# ML estimates for possibly hypothetical materials (not calculations)

When glassy Ge₈Sb₁₈S₇₄ is calculated with an ML model of a learned potential, the density is 3.09 g/cm³.

We ran an ML model of a learned potential on glassy Ge₂₈Si₁₁Te₃₇Se₂₄ and found that its density is 4.57 g/cm³.

When amorphous Si62Sc29La9 oxynitride with 27% N is calculated with an ML model of a learned potential, the density is 3.34 g/cm³.

We ran an ML model of a learned potential on amorphous Si59Al34Ta7 oxide and found that its density is 2.72 g/cm³.

We ran an ML model of a learned potential on amorphous As17Ga12Ge15Se56 and found that its density is 4.41 g/cm³.

We ran an ML model of a learned potential on amorphous Sb22Ge28Te50 and found that its density is 5.77 g/cm³.

When glassy 47.1Al₂O₃·36.8SiO₂·16.2TiO₂ is calculated with an ML model of a learned potential, the density is 2.80 g/cm³.

We ran an ML model of a learned potential on glassy Si₈Sb₃Se₈₉ and found that its density is 3.94 g/cm³.

When glassy Ga₀.₇₂Al₀.₂Sc₀.₀₈O₁.₂₈₆N₀.₁₄₃ is calculated with an ML model of a learned potential, the density is 4.05 g/cm³.

When glassy 57.6SiO₂·17.6Al₂O₃·24.7MgO is calculated with an ML model of a learned potential, the density is 2.52 g/cm³.

We ran an ML model of a learned potential on amorphous Sc54Si46 oxynitride with 18% N and found that its density is 3.22 g/cm³.

We ran an ML model of a learned potential on amorphous La48Si40Y12 oxynitride with 37% N and found that its density is 5.06 g/cm³.

We ran an ML model of a learned potential on amorphous Si46Ta29Al25 oxynitride with 15% N and found that its density is 4.09 g/cm³.

When amorphous Te18Si11Se71 is calculated with an ML model of a learned potential, the density is 4.16 g/cm³.

We ran an ML model of a learned potential on glassy Si₀.₆₂Sc₀.₂₁La₀.₁₇O₁.₅₇₆N₀.₁₅₆ and found that its density is 3.42 g/cm³.

When glassy Al₀.₄₄Mg₀.₂₇Y₀.₂Ti₀.₀₉O₀.₈₄₂N₀.₃₇₈ is calculated with an ML model of a learned potential, the density is 3.61 g/cm³.

When glassy 54.8MgO·37.6SiO₂·7.5Al₂O₃ is calculated with an ML model of a learned potential, the density is 2.72 g/cm³.

When amorphous S96La4 oxynitride with 16% N is calculated with an ML model of a learned potential, the density is 3.09 g/cm³.

When melt-quenched amorphous Ga₈₁As₁₉ is calculated with an ML model of a learned potential, the density is 4.78 g/cm³.

When glassy Ga₁₂As₁₃Te₇₅ is calculated with an ML model of a learned potential, the density is 5.50 g/cm³.

When glassy As₂₃Te₃₀Se₃₁S₁₆ is calculated with an ML model of a learned potential, the density is 4.52 g/cm³.

When glassy 92.5SiO₂·7.5La₂O₃ is calculated with an ML model of a learned potential, the density is 2.75 g/cm³.

We ran an ML model of a learned potential on amorphous Ge oxynitride with 5% N and found that its density is 3.26 g/cm³.

When glassy 22Al₂O₃·42.7SiO₂·35.4SrO is calculated with an ML model of a learned potential, the density is 3.17 g/cm³.

When glassy La₀.₈Si₀.₂O₁.₂₄₄N₀.₂₃₇ is calculated with an ML model of a learned potential, the density is 5.62 g/cm³.

We ran an ML model of a learned potential on glassy 71.8SiO₂·26.3Al₂O₃·1.9Y₂O₃ and found that its density is 2.49 g/cm³.

We ran an ML model of a learned potential on glassy 84.4SiO₂·12.1Ta₂O₅·3.5La₂O₃ and found that its density is 3.45 g/cm³.

We ran an ML model of a learned potential on glassy 75.9SiO₂·12.1Al₂O₃·9.2TiO₂·2.9Ta₂O₅ and found that its density is 2.56 g/cm³.

When glassy Si₀.₈₉La₀.₁₁O₁.₄₁₅N₀.₃₅₄ is calculated with an ML model of a learned potential, the density is 2.91 g/cm³.

We ran an ML model of a learned potential on glassy Si₀.₇₉Al₀.₁₃Y₀.₀₈O₁.₂₆₃N₀.₄₂₁ and found that its density is 2.77 g/cm³.

We ran an ML model of a learned potential on glassy Si₁₈As₁₅Te₆₇ and found that its density is 4.84 g/cm³.

When glassy Al₀.₅₆Si₀.₃₄Ba₀.₁O₁.₁₃₈N₀.₃₂₁ is calculated with an ML model of a learned potential, the density is 3.12 g/cm³.